Properties predicted by machine learning for real and hypothetical materials:

[ML-r2SCAN meta-GGA] Sm3FeAlS7 (space group #173): widest phonon gap = 65 cm-1